{"formula": "BeCo2O4", "sg": "P2_1/c, No. 14", "xc": "ML-r2SCAN+U", "remark": "without LO-TO splitting", "top optical phonon [cm-1]": 863}
{"formula": "Ti21V7Co14SbAu7", "sg": "Amm2, No. 38", "xc": "ML-DFT (r2SCAN)", "energy of formation [eV/atom]": -0.32}
{"formula": "Si14Sb14Te64S8 glass (at.%)", "xc": "ML-r2SCAN+D3", "remark": "a learned potential made the glass", "estimated gap without tail states [eV]": 1.15}
{"formula": "IrMg4Pt5", "sg": "P4/mmm", "xc": "ML-DFT (r2SCAN)", "plasma frequency [eV]": 5.57}
{"formula": "C4H10N4O2", "sg": "C2/c, No. 15", "case": "tantalum-for-carbon substitution", "xc": "ML-hybrid DFT (HSE06)", "remark": "further charges may be stable", "transition level above valence band (+1/0) [eV]": 2.91}
{"formula": "CuTiMo(VO4)3", "sg": "R3c, No. 161", "xc": "ML-r2SCAN+U", "hole mass [m_e]": 7.6}
{"formula": "AuFe on amorphous SiO2", "xc": "ML-DFT (r2SCAN)", "remark": "a learned potential made the glass", "unrelaxed work of separation [J/m²]": 0.13}
{"formula": "Bi2O2S", "sg": "R-3m", "case": "(0001) surface, from the bulk band edges", "xc": "ML-r2SCAN+rVV10", "ionization energy [eV]": 5.67}
{"formula": "TiTl2IrO7", "sg": "I4, No. 79", "xc": "ML-DFT (r2SCAN)", "shear modulus [GPa]": 71}
{"formula": "LaSi6", "sg": "Cmcm, No. 63", "xc": "ML-DFT (r2SCAN)", "bulk modulus [GPa]": 89}
{"formula": "Rb2Li2Cu2SeS2", "sg": "I-4m2, No. 119", "xc": "ML-DFT (r2SCAN)", "remark": "without LO-TO splitting", "top optical phonon [cm-1]": 383}
{"formula": "rock salt-structured KBr (001)/Pt3Sn (111) interface", "xc": "ML-r2SCAN+rVV10 with HSE06 band edges", "electron barrier [eV]": 3.01}
{"formula": "ZnGeSb2", "sg": "I-42d, No. 122", "xc": "ML-HSE06 with spin-orbit coupling", "estimated band gap [eV]": 0.43}
{"formula": "LaTa3S9", "sg": "Pnma, No. 62", "case": "vacancy on the tantalum sublattice, growth conditions giving the lowest defect formation energy", "xc": "ML-r2SCAN with HSE06 band edges", "remark": "further charges may be stable", "formation energy with Fermi level in mid gap [eV]": 2.09}
{"formula": "Mg5Pd6Ga", "sg": "Immm, No. 71", "case": "(123) slab", "xc": "ML-DFT (r2SCAN)", "adsorption energy of N by r2SCAN [eV]": 0.82}
{"formula": "Zn2VIO7", "sg": "Pc, No. 7", "xc": "ML-G0W0 with spin-orbit coupling", "estimated band gap [eV]": 4.76}
{"formula": "SnO2–CaO glass (53 mol% SnO2, 47 mol% CaO)", "xc": "ML-r2SCAN+rVV10", "remark": "a learned potential made the glass", "density [g/cm³]": 5.02}
{"formula": "BaTcO3", "sg": "Pnma, No. 62", "xc": "ML-r2SCAN and HSE06", "static permittivity": 20.8}
{"formula": "a-HfO2–RuPt interface", "xc": "ML-DFT (r2SCAN)", "remark": "a learned potential made the glass; this method failed a lab check", "effective work function [eV]": 4.81}
{"formula": "a-HfSiO4–Pd3Zr interface", "xc": "ML-DFT (r2SCAN)", "remark": "a learned potential made the glass", "unrelaxed work of separation [J/m²]": 1.16}
{"formula": "In0.5625Ga0.4375As0.625P0.375/In0.5625Al0.4375As0.5625P0.4375 on InP(110)", "xc": "ML-HSE06 + SOC", "remark": "this method failed a lab check", "hole barrier from the first layer into the second [eV]": 0.25}
{"formula": "tetragonal InGaP2 (100) [zincblende (110)] on a cubic YbHg (110) substrate, lattice match 2", "xc": "ML-r2SCAN+rVV10", "remark": "this method failed a lab check", "work of separation [J/m²]": 1.71}
{"formula": "Ba16TiC7O32", "sg": "C2/m", "case": "(20-1) surface", "xc": "ML-DFT (r2SCAN)", "surface energy [J/m2]": 0.59}
{"formula": "cobalt containing dissolved calcium at 650 kelvin", "xc": "ML-DFT (r2SCAN)", "free energy of segregation to grain boundaries [eV]": -1.48}
{"formula": "rhombohedral NaHF2 (01-12)/monoclinic As2Te3 (100) heterojunction", "xc": "ML-r2SCAN+rVV10 with HSE06 band edges", "valence offset (film less substrate) [eV]": -5.16}
{"formula": "V3Ru4Ge", "sg": "Immm, No. 71", "xc": "ML-DFT (r2SCAN)", "plasma frequency [eV]": 3.08}
{"formula": "amorphous Si47Sc26Sr22Ti5 oxynitride with 14% N", "xc": "an ML model of a learned potential", "density [g/cm³]": 3.35}
{"formula": "Gd3Lu5O12", "sg": "P1, No. 1", "xc": "ML-r2SCAN+U and HSE06", "static permittivity": 13.2}
{"formula": "MgWCeO6", "sg": "P312, No. 149", "case": "(0001) slab", "xc": "ML-DFT (r2SCAN)", "ionization energy [eV]": 7.81}
{"formula": "Al0.66Si0.34O1.28N0.26 glass", "xc": "ML-DFT (r2SCAN)", "remark": "a learned potential made the glass", "formation energy [eV/atom]": -2.68}
{"formula": "Ti16As13Se71 glass (at.%)", "xc": "ML-r2SCAN with HSE06's shift", "remark": "a learned potential made the glass; this method failed a lab check", "estimated Tauc gap [eV]": 1.47}
{"formula": "non-crystalline Ti69Zr27B4 (at.%)", "xc": "ML-DFT (r2SCAN)", "remark": "a learned potential made the glass", "density [g/cm³]": 5.22}